Machine-learning estimates, not calculations

The $\mathrm{H_{i}}$–$\mathrm{P_{O}}$ pair in alpha-Al$_{2}$O$_{3}$ was studied in ML-predicted HSE06 hybrid DFT, where its binding energy (energy cost of separating the pair) for $\mathrm{P_{O}}^{-1}$ + $\mathrm{H_{i}}^{-1}$ → ($\mathrm{P_{O}}$–$\mathrm{H_{i}}$)$^{-2}$ equals -0.1 eV.
The $\mathrm{La_{Ga}}$–$\mathrm{Ga_{As}}$ pair in zincblende GaAs (F$\bar{4}$3m, #216) was studied in surrogate HSE06 hybrid DFT (remark: shallow levels aren't counted), where its trap level E$_{t}$ − E$_{v}$ (0/-1) equals 0.67 eV.
Within estimated HSE06 hybrid DFT, the $\mathrm{Zn_{Ga}}$–$\mathrm{Ga_{O}}$ pair in β-Ga$_{2}$O$_{3}$ (C2/m, #12) (remark: shallow levels aren't counted) is found to have a trap level E$_{t}$ − E$_{v}$ (-1/-2) of 3.95 eV.
The $\mathrm{Ti_{Sn}}$–$\mathrm{Mg_{Sn}}$ pair in α-SnO (P4/nmm, #129) was studied in ML-predicted HSE06 hybrid DFT, where its binding energy (energy cost of separating the pair) for neutral pair from neutral constituents equals 0.05 eV.
Within ML-predicted HSE06 hybrid DFT, the $\mathrm{Be_{i}}$–$\mathrm{Al_{Si}}$ pair in β-Si$_{3}$N$_{4}$ (remark: shallow levels aren't counted) is found to have a trap level E$_{t}$ − E$_{v}$ (+1/-1) of 4.09 eV.
Mn migration by the interstitial mechanism in Si (Fd-3m) (diamond-cubic, charge -1) was studied in ML-estimated HSE06 hybrid DFT, where its migration barrier equals 0.72 eV.
Within ML-estimated HSE06 hybrid DFT, Na migration by the interstitial mechanism in ZrO2 (P21/c) (monoclinic, charge +1) is found to have a migration barrier of 2.3 eV.
Migration of the $\mathrm{Ta_{C}}$–$\mathrm{v_{C}}$ pair in 4H-SiC (neutral) was studied in ML-predicted r2SCAN meta-GGA, where its migration barrier equals 4.58 eV.